Estimates for ideal, clean interfaces

## Cmcm TaB(010) on R-3m AgInO2(11-20)
surrogate r2SCAN+rVV10 results
remark: this method failed a lab check: work of separation
work of separation W_sep: 3.6 J/m^2

## face-centered cubic Pt(111)/orthorhombic PdF4(100) interface
surrogate r2SCAN+rVV10 results
remark: this method failed a lab check: work of separation
work of separation W_sep: 2.1 J/m^2

## Fm-3m Co(111) on Fm-3m Pb(110)
surrogate r2SCAN+rVV10 results
work of separation W_sep: 2.01 J/m^2

## cubic MgAg(110)/tetragonal Sr4As2O(001) interface
surrogate r2SCAN+rVV10 results
remark: this method failed a lab check: work of separation
work of separation W_sep: 1.03 J/m^2

## orthorhombic ScGe(010)/rhombohedral Zr3O(10-11) interface
surrogate r2SCAN+rVV10 results
work of separation W_sep: 2.34 J/m^2

## cubic Cu3Au(111)/cubic PtSn2(111) interface
surrogate r2SCAN+rVV10 results
work of separation W_sep: 1.76 J/m^2

## tetragonal Hf3Si2(110)/cubic Fe(110) interface
surrogate r2SCAN+rVV10 results
work of separation W_sep: 4.26 J/m^2

## rhombohedral MgCN2(01-12)/CaFe2O4-type SrY2O4(001) interface
surrogate r2SCAN+rVV10 results
work of separation W_sep: 1.12 J/m^2

## hexagonal LaZn5(10-10)/orthorhombic Zr3AlN(001) interface
surrogate r2SCAN+rVV10 results
work of separation W_sep: 2.75 J/m^2

## cubic Laves phase MgCu2(111)/cubic BaSnO3(100) interface
surrogate r2SCAN+rVV10 results
remark: this method failed a lab check: work of separation
work of separation W_sep: 2.67 J/m^2

## tetragonal TiAl(001)/orthorhombic PtSi(101) interface
surrogate r2SCAN+rVV10 results
work of separation W_sep: 4.3 J/m^2

## Cmc21 MoP2(111) on P-3m1 PtSe2(0001)
surrogate r2SCAN+rVV10 results
work of separation W_sep: 0.59 J/m^2

## cubic C(110)/cubic TiPtSn(110) interface
surrogate r2SCAN+rVV10 results
work of separation W_sep: 3.77 J/m^2

## hexagonal MoP(10-10)/orthorhombic YF3(010) interface
surrogate r2SCAN+rVV10 results
remark: this method failed a lab check: work of separation
work of separation W_sep: 0.31 J/m^2

## cubic V3Ge(111)/B2 LiTl(100) interface
surrogate r2SCAN+rVV10 results
work of separation W_sep: 2.29 J/m^2

## antiperovskite Ti3AlC(100)/tetragonal TaRu(101) interface
surrogate r2SCAN+rVV10 results
work of separation W_sep: 4.29 J/m^2

## antifluorite Rh2P(110)/α-W(111) interface
surrogate r2SCAN+rVV10 results
work of separation W_sep: 4.46 J/m^2

## monoclinic Co2Al9(001)/cubic LiI(110) interface
surrogate r2SCAN+rVV10 results
remark: this method failed a lab check: work of separation
work of separation W_sep: 0.51 J/m^2

## face-centered cubic Rh(111)/cubic GeTe(100) interface
surrogate r2SCAN+rVV10 results
remark: this method failed a lab check: work of separation
work of separation W_sep: 2.44 J/m^2

## cubic YH2(111)/trigonal BaMg2Sb2(0001) interface
surrogate r2SCAN+rVV10 results
remark: this method failed a lab check: work of separation
work of separation W_sep: 0.9 J/m^2

## hexagonal Sr(0001)/rhombohedral SbI3(0001) interface
surrogate r2SCAN+rVV10 results
remark: this method failed a lab check: work of separation
work of separation W_sep: 1.68 J/m^2

## P63/mcm Ta5N6(10-10) on P63/mmc Ti2AlN(0001)
surrogate r2SCAN+rVV10 results
work of separation W_sep: 4.6 J/m^2

## cubic SrCl2(111)/rhombohedral GeTe(11-20) interface
surrogate r2SCAN+rVV10 results
work of separation W_sep: 0.27 J/m^2

## cubic BaSnO3(100)/tetragonal AgGaS2(101) interface
surrogate r2SCAN+rVV10 results
work of separation W_sep: 1.14 J/m^2